## Hf4BO3 (R-3m, No. 166)
ML-r²SCAN+rVV10 results
shear modulus G: 114 GPa

## BaFe3AsO7 (P21/c, No. 14)
ML-r²SCAN+U results
hole effective mass: 20.2 m₀

## Al0.375Ga0.625As0.4375P0.5625/InP on GaAs(001)
ML-HSE06 + spin-orbit coupling results
remark: this method failed a lab check
electron barrier from Al0.375Ga0.625As0.4375P0.5625 into InP: -0.32 eV

## YSc4S6 (Pnnm, No. 58)
ML-r2SCAN meta-GGA results
bulk modulus: 88 GPa

## Ir2TiAl (P4/mmm)
ML-r2SCAN meta-GGA results
shear modulus G: 120 GPa

## Ba3V2Tc2O12 (Pn-3m, No. 224)
ML-HSE06 hybrid DFT results
predicted bandgap energy: 1.31 eV

## β-Al0.5In0.25Ga1.25O3/β-(Al0.625Ga0.375)2O3 grown on β-Ga2O3(001)
an ML model of a dielectric-dependent hybrid + spin-orbit coupling results
remark: this method failed a lab check
hole barrier from β-Al0.5In0.25Ga1.25O3 into β-Al1.25Ga0.75O3: 0.25 eV

## InAs0.5P0.5/GaSb on In0.75Al0.25As(001)
ML-HSE06 + spin-orbit coupling results
remark: this method failed a lab check
hole barrier from InAs0.5P0.5 into GaSb: -0.89 eV

## LuZr in contact with a-Al2O3
ML-r2SCAN meta-GGA results
remark: a learned potential made the glass; this method failed a lab check
metal gate effective work function: 3.46 eV

## Sc2Ge2O7 (C2/m, No. 12), oxygen vacancy (V_O), growth conditions giving the lowest defect formation energy
ML-r²SCAN with HSE06 band edges results
remark: further charges may be stable
ΔH_f (E_F = E_VBM + E_g/2): 0.70 eV

## Pt3Cu in contact with a-HfO2
ML-r2SCAN meta-GGA results
remark: a learned potential made the glass
W_sep (unrelaxed): 1.67 J/m2

## InAlAs (In fraction 0.3125)/Zn0.125Mg0.875S0.3125Se0.6875 grown on Zn0.875Cd0.125Se(001)
ML-HSE06 + spin-orbit coupling results
remark: this method failed a lab check
electron barrier from In0.3125Al0.6875As into Zn0.125Mg0.875S0.3125Se0.6875: -0.08 eV

## CaAuErTe2Se (Cmcm, No. 63)
ML-r2SCAN meta-GGA results
remark: without LO-TO splitting
maximum zone-center phonon frequency (no LO-TO splitting): 176 1/cm

## Zr3O (0001) grown on Nd2S3 (100)
ML-r²SCAN+rVV10 results
remark: this method failed a lab check
interfacial work of separation: 2.20 J/m2

## Au (111) on top of Al-terminated Ti2AlN (0001)
ML-r²SCAN+rVV10 results
remark: this method failed a lab check
interfacial work of separation: 3.09 J/m2

## Pd13Al12Si16 (Pm-3m, No. 221)
ML-r2SCAN meta-GGA results
bulk modulus: 143 GPa